Estimates from a network trained on simulations for known or invented materials.

When V on Zn's site in ZnV2O6 (space group C2/m) (in the growth that favours it most) is calculated with ML-r2SCAN with HSE06 band edges (remark: further charges may be stable), the defect formation energy at the valence band maximum (q = +2) is -4.05 eV.